Estimates from a network trained on simulations for materials that may not exist (not first-principles results)

Ni3TeO6 in C2/c by ML-r²SCAN+U => effective mass of electrons 0.38 m_e
SrGeO3/KNbO3 on LaAlO3(001) by an ML model of a dielectric-dependent hybrid+SOC (remark: this method failed a lab check) => valence band discontinuity ΔEv (positive if higher in the first layer) 0.12 eV
VCoC in P1̄ by ML-r²SCAN => E_f -0.21 eV/atom
single-layer GeSe/Re (0001) by ML-r²SCAN+rVV10 => ideal work of separation (unrelaxed) 2.69 J/m²
MnFePb₂O₆ in P1 by ML-r²SCAN+U (remark: without LO-TO splitting) => highest-frequency Γ mode without LO–TO splitting 651 cm^-1
single-layer BiOBr/Sn (100) by ML-r²SCAN+rVV10 => ideal work of separation (unrelaxed) 0.28 J/m²
RbNiV₃O₉ in R3 by ML-r²SCAN+U => effective mass of electrons 6.8 m_e
BaYMn₂Se₅ in P4/mmm by ML-r²SCAN => estimated Eg 0.00 eV
MgScCrS₄ in Imma by ML-HSEsol => εs 11.2
In₀.₃₇₅Al₀.₆₂₅As₀.₅₆₂₅Sb₀.₄₃₇₅/In₀.₅₆₂₅Ga₀.₄₃₇₅As heterostructure, strained to AlSb (001) by ML-HSE06+SOC (remark: this method failed a lab check) => valence band discontinuity ΔEv (positive if higher in the first layer) -0.09 eV
AlN (112̄0) [P6₃mc] on top of Cu₂ZnSnS₄ (001) [I4̄] by ML-r²SCAN+rVV10 with HSE06 band edges => valence band discontinuity ΔEv (positive if higher in the film) -1.39 eV
Y₈Co₃Cu₁₂Ag₄O₂₁ in C2/m by ML-r²SCAN+U => estimated Eg 1.54 eV
a-SiO₂/a-HfO₂ heterostructure with a ternary oxide interlayer of 75 cation% Ca and 25 cation% Ta by ML-r²SCAN (remark: a learned potential made the glass; this method failed a lab check; the HfO2 is largely crystalline) => Vt shift -0.703 V
single-layer PdS₂/Fe (110) by ML-r²SCAN+rVV10 with HSE06 band edges (remark: this method failed a lab check) => electron barrier height 0.92 eV
Y₂Al₃Si₅ in Ibam, Al_Si + Si_Al antisite pair, charge: 0 by ML-r²SCAN => energy cost of swapping two nearby atoms 0.36 eV
Ac2Ge2O7 in Pbcn by ML-r²SCAN => modulus of rigidity (G) 37.7 GPa